# Neural-network predictions

indium(101) bonded to zirconium monosilicide (210) (FeB type) was studied in ML-r2SCAN+rVV10 (remark: this method failed a lab check), where its work of separation equals 1.6 J/m². Within ML-HSE06, Cu2Cd3SnS6 in Cm is found to have a formation energy of -0.6 eV per atom. the Hf$_9$V$_7$N$_{24}$ (10$\bar{2}$) surface in Pm was studied in ML-r²SCAN, where its surface energy equals 1.4 J/m². Within ML-r²SCAN, TbBi2O4Cl in P4/mmm is found to have a mean electron effective mass of 0.3 electron masses. Within ML-r2SCAN+rVV10, silver(111) bonded to ruthenium dioxide (100) (rutile type) (remark: this method failed a lab check) is found to have a work of separation of 1.2 J/m². Co$_2$Si in P4$_3$2$_1$2 was studied in ML-r2SCANh (remark: without LO-TO splitting), where its highest zone-center phonon frequency equals 448 cm⁻¹. a-HfO$_2$ with a CaSc overlayer was studied in ML-r²SCAN (remark: a learned potential made the glass; this method failed a lab check), where its effective work function equals 3.2 eV. A copper-for-magnesium substitution (CuMg) in Mg$_2$Cd$_3$TeS$_4$ in I$\bar{4}$m2 was studied in an ML model of the study of a defect (r2SCAN+rVV10, against HSE06's band edges, with one trapped carrier's self-interaction removed) (remark: further charges may be stable), where its defect's formation energy in mid-gap, under the growth that favours it equals 0.2 eV. the CdIn$_4$As$_4$Se (11$\bar{2}$0) surface in R3m (from the bulk band edges) was studied in ML-r2SCAN+rVV10, where its ionization potential equals 5.1 eV. Within ML-r²SCAN, a-Co–Al (74 at.% Co and 26 at.% Al) (remark: a learned potential made the glass) is found to have a formation energy of -0.1 eV/atom. Pd$_2$GePo in P$\bar{6}$m2 was studied in ML-r2SCAN+rVV10, where its formation energy equals -0.3 eV per atom. the junction between β-Al$_{1.25}$In$_{0.5}$Ga$_{0.25}$O$_3$ and β-(Al$_x$Ga$_{1-x}$)$_2$O$_3$ (x = 0.625) (substrate: β-Al$_{1.25}$In$_{0.5}$Ga$_{0.25}$O$_3$(010)) was studied in an ML model of a dielectric-dependent hybrid + spin-orbit coupling (remark: this method failed a lab check), where its hole barrier from the first layer into the second equals -0.1 eV.